Machine-learning estimates, not calculations

[surrogate r2SCAN+rVV10] pyrite-type copper disulfide (100) on top of cubic zinc gallate (100) (remark: this method failed a lab check: work of separation): ideal work of separation (W_sep) = 1.2 J m⁻²
[surrogate r2SCAN+rVV10] quartz-structured germanium dioxide (0001)–sodium(110) interface (remark: this method failed a lab check: a work of adhesion's change between two substrates): separation work = 0.77 J m⁻²
[surrogate r2SCAN+rVV10] eulytite-type bismuth germanate (110) on top of cubic ceria(110): ideal work of separation (W_sep) = 1.29 J m⁻²
[surrogate r2SCAN+rVV10] γ′-Cu3Al(001) on top of rhombohedral gallium fluoride (01-12) (remark: this method failed a lab check: work of separation): ideal work of separation (W_sep) = 0.63 J m⁻²